Compound	Functional	Remark	Work of separation [J/m²]
2L-CuSe	ML-r²SCAN+rVV10	this method failed a lab check	0.374
2L-Al2Ge2O5(OH)4	ML-r²SCAN+rVV10	this method failed a lab check	0.402
bilayer TaMoTe4	ML-r²SCAN+rVV10	this method failed a lab check	0.368
1T′-MoZr2 bilayer	ML-r²SCAN+rVV10	this method failed a lab check	0.393
2L-CrOCl	ML-r²SCAN+rVV10	this method failed a lab check	0.238
2L-InSb2Se4Cl	ML-r²SCAN+rVV10	this method failed a lab check	0.332
2L-YAgP2Se6	ML-r²SCAN+rVV10	this method failed a lab check	0.249
2L-ZrNbS4	ML-r²SCAN+rVV10	this method failed a lab check	0.328